Estimates for ideal, clean interfaces

We ran ML-estimated r²SCAN+rVV10 on Mo5Si3(110) (I4/mcm) deposited on CuGaTe2(110) (I-42d) (remark: this method failed a lab check: work of separation) and found that its work of interfacial separation is 2.31 J/m2. When a Ta(110) coating on BaSO4(100) is calculated with ML-estimated r²SCAN+rVV10 (remark: this method failed a lab check: a work of adhesion's change between two substrates), the work of separation (WoS) is 0.81 J/m2. When Nb3Si(100) (P4_2/n) deposited on CuAl2(101) (I4/mcm) is calculated with ML-estimated r²SCAN+rVV10, the work of interfacial separation is 3.44 J/m2. We ran ML-estimated r²SCAN+rVV10 on P63mc CdS(10-10) on I4122 CdAs2(100) and found that its work of interfacial separation is 0.59 J/m2. We ran ML-estimated r²SCAN+rVV10 on TaSb2(20-1) (C2/m) deposited on Hf2Ge(211) (I4/mcm) and found that its work of interfacial separation is 2.21 J/m2. When PtGe(101) (Pnma) deposited on Sb2Te3(0001) (R-3m) is calculated with ML-estimated r²SCAN+rVV10 (remark: this method failed a lab check: work of separation), the work of interfacial separation is 0.9 J/m2. When NbAs(001) (I4_1md) deposited on VRh3(110) (Pm-3m) is calculated with ML-estimated r²SCAN+rVV10, the work of interfacial separation is 4.6 J/m2. When La(0001) (P6_3/mmc) deposited on NbGe2(10-10) (P6_222) is calculated with ML-estimated r²SCAN+rVV10, the work of interfacial separation is 2.89 J/m2. When a La(001) coating on NbB(010) is calculated with ML-estimated r²SCAN+rVV10 (remark: this method has passed no lab check, and failed one on pairs that react), the work of separation (WoS) is 2.85 J/m2. We ran ML-estimated r²SCAN+rVV10 on P63mc Ru7B3(11-20) on Pm-3m ScPt(110) and found that its work of interfacial separation is 3.92 J/m2. When PrMg(100) (Pm-3m) deposited on YSi2(101) (I4_1/amd) is calculated with ML-estimated r²SCAN+rVV10, the work of interfacial separation is 2.47 J/m2. We ran ML-estimated r²SCAN+rVV10 on P6222 NbGe2(0001) on P3121 GeO2(10-10) (remark: this method failed a lab check: work of separation) and found that its work of interfacial separation is 2.53 J/m2. When Cd(0001) (P6_3/mmc) deposited on Cu2GeTe3(010) (Imm2) is calculated with ML-estimated r²SCAN+rVV10, the work of interfacial separation is 0.55 J/m2. We ran ML-estimated r²SCAN+rVV10 on AlTi4N3(0001) (P6_3/mmc) deposited on Al(111) (Fm-3m) and found that its work of interfacial separation is 3.98 J/m2. We ran ML-estimated r²SCAN+rVV10 on Zr(0001) (P6_3/mmc) deposited on Ta2C(0001) (P-3m1) and found that its work of interfacial separation is 5.02 J/m2. We ran ML-estimated r²SCAN+rVV10 on Pd3S(001) (Cmcm) deposited on ThP(100) (Fm-3m) and found that its work of interfacial separation is 2.48 J/m2. When P4132 Mo3Al2C(100) on Pm-3m TmAu(100) is calculated with ML-estimated r²SCAN+rVV10, the work of interfacial separation is 3.57 J/m2. When YSi(001) (Cmcm) deposited on NbB2(10-11) (P6/mmm) is calculated with ML-estimated r²SCAN+rVV10, the work of interfacial separation is 1.99 J/m2. We ran ML-estimated r²SCAN+rVV10 on an Ir(111) coating on YVO4(110) (remark: this method failed a lab check: a work of adhesion's change between two substrates) and found that its work of separation (WoS) is 0.97 J/m2. When Zn(0001) (P6_3/mmc) deposited on TaAs2(20-1) (C2/m) is calculated with ML-estimated r²SCAN+rVV10, the work of interfacial separation is 1.38 J/m2. When Y(0001) on ZrSiO4(101) (zircon structure) is calculated with ML-estimated r²SCAN+rVV10 (remark: this method failed a lab check: a work of adhesion's change between two substrates), the work of separation (WoS) is 2.2 J/m2. We ran ML-estimated r²SCAN+rVV10 on Ag2F(10-10) (P-3m1) deposited on CaGa4O7(100) (C2/c) (remark: this method failed a lab check: work of separation) and found that its work of interfacial separation is 1.3 J/m2. When P63/mmc AlTi4N3(0001) on P6/mmm BaAg5(0001) is calculated with ML-estimated r²SCAN+rVV10, the work of interfacial separation is 3.11 J/m2. We ran ML-estimated r²SCAN+rVV10 on Ti(10-10) (P6_3/mmc) deposited on SnSe(111) (Cmcm) (remark: this method failed a lab check: work of separation) and found that its work of interfacial separation is 3.3 J/m2.